crystal	space group	method	valence-band hole effective mass [m_e]
H1 In1 O8 P2 Rb3	#2	ML-DFT (r2SCAN)	10.1